Output of a DFT surrogate for possibly hypothetical materials (not simulated directly).

According to ML-r2SCAN+rVV10, a film of InI (001) (Cmcm) on C (100) (Fd-3m), coincidence cell 2 has a dipole potential step across the interface of -1.58 eV.

At the ML-r2SCAN+rVV10 level, CdYKBr6 [P-31c, no. 163] shows a c-axis hole effective mass of 9.9 mₑ.